a film of Cmcm BaPd(010) on P42/mnm SnO2(110), fit 2 was studied in ML-r2SCAN+rVV10 with HSE06 band edges (remark: this method failed a lab check), where its φBn equals -0.49 eV. K2BaPu2O7 (potassium barium plutonium oxide) (I4/mmm) was studied in ML-r2SCAN+U, where its shear modulus equals 42.3 GPa. A neutral tellurium vacancy in TaTe4 (tantalum telluride) (P4/ncc) (Te-rich growth conditions) was studied in ML-r2SCAN+rVV10, where its defect formation energy equals 1.12 eV. As5Sb3 (I4/mmm) was studied in ML-DFT-r2SCAN, where its electron-phonon resistivity at 300 K equals 24.9 micro-ohm cm. a WIr contact to SiGe(001) was studied in ML-r2SCAN with HSE06 band edges (remark: this method failed a lab check), where its φBn equals 0.75 eV. Within ML-DFT-r2SCAN, intermetallic SrNiCu2Ga4 (R-3m) is found to have a compression modulus of 78 GPa. An oxygen interstitial in InVSiO6 (R-3m) was studied in ML-r2SCAN with HSE06 band edges (remark: further charges may be stable), where its transition level ε(+/0) measured from the VBM equals 1.23 eV. Within ML-DFT-HSE06, InAlTe3 (indium aluminum telluride) (Cm) is found to have an E_f of -0.48 eV atom⁻¹. Within ML-r2SCAN+rVV10, glassy In0.33Ge0.08Se0.59 (remark: a learned potential made the glass) is found to have a formation energy E_f of -0.51 eV atom⁻¹. Within ML-DFT-r2SCAN, RbLi4Ag3S4 (rubidium lithium silver sulfide) (P-1) (remark: without LO-TO splitting) is found to have a top zone-centre optical mode of 406 cm⁻¹. Within ML-DFT-r2SCAN, intermetallic LaSnNi (C2/m) is found to have an E_f of -0.67 eV atom⁻¹. Cd(0001) deposited on Sr2TiO4(001) was studied in ML-r2SCAN+rVV10 with HSE06 band edges, where its φBn equals 0.87 eV.